1. α-titanium aluminum carbide 312 (10-10) surface: ML-RPBE oxygen adsorption energy calculated with the RPBE functional -2.3 eV
2. AgPaTiO5 [No. 15]: ML-r2SCAN meta-GGA m_e* 8 m0
3. Y4Nb10WTcO36 [P-1]: ML-r2SCANh estimated electronic band gap 2.1 eV
4. Y2NBr3 [Pbcn], (100) surface, from the bulk band edges: ML-r2SCAN meta-GGA ionization potential 6.9 eV